Neural-network predictions (not simulated directly).

With ML-r2SCAN+rVV10, we obtain for CuH12C16O6 in P2_12_12 a hole mass of 10 m_e. With ML-r2SCAN+U, we obtain for MgMnV4CuNiO14 in P-1 (remark: without LO-TO splitting) a highest zone-center phonon of 932 cm⁻¹. With ML-r2SCAN with HSE06 band edges, we obtain for In incorporated on the As sublattice (In_As) in CaAs2O6 in P-31m (in the growth that favours it most) (remark: further charges may be stable) a formation energy with Fermi level in mid gap of 3.4 eV. Calculations on Sc6Ir2O (scandium iridium oxide) in P2_1/c with ML-DFT (r2SCAN) yield a plasma frequency of 1.6 eV. Calculations on amorphous SiO2/HfO2 with an oxide layer of 75% Ba and 25% U with ML-DFT (r2SCAN) (remark: a learned potential made the glass; this method failed a lab check; the HfO2 is largely crystalline) yield a threshold shift of -0.91 V. With ML-HSEsol, we obtain for Ca4Be2Ge3Te8Se4 in P2_12_12 an electronic permittivity of 7.5. With ML-r2SCAN+rVV10, we obtain for amorphous La13Te84S3 (remark: a learned potential made the glass) a formation energy of -0.2 eV/atom. Calculations on amorphous Si30Te66Se4 with ML-r2SCAN+rVV10 (remark: a learned potential made the glass) yield a Young's modulus of 16 GPa. Calculations on LaCuZn3 intermetallic in Cmcm with ML-DFT (r2SCAN) yield a phonon-limited resistivity at 300 K of 49 μΩ cm. Calculations on a (101)-oriented surface of Pd2Cu3Au intermetallic in P4/mmm with ML-DFT (r2SCAN) yield a work function of 4.8 eV. Calculations on amorphous Si0.8Mg0.2O1.8 on GaN with ML-r2SCAN with hybrid band edges (remark: a learned potential made the glass; this method failed a lab check) yield an electron barrier of 3.7 eV. Calculations on Si9NiSn4Ge4Rh6 in R3m with ML-DFT (r2SCAN) yield an estimated band gap of 0.0 eV. Calculations on cubic Al(100)/hexagonal ZrNi3(0001) with ML-r2SCAN+rVV10 (remark: this method failed a lab check) yield a work of separation of 3.9 J/m². With ML-hybrid DFT (HSE06), we obtain for B11C12As9 in Fmm2 an estimated band gap of 1.1 eV. With ML-r2SCAN+U, we obtain for a (2-21)-oriented surface of Co9O10 (cobalt oxide) in P-1 (from the bulk band edges) an ionization energy of 5.0 eV. With ML-DFT (r2SCAN), we obtain for the (410) surface of BiMg2RhO6 in Pnma (from the bulk band edges) an ionization energy of 5.8 eV.